GdBiSe₃ (space group P2₁/m) by ML-r2SCAN+rVV10 => estimated gap slope with log volume 0.42 eV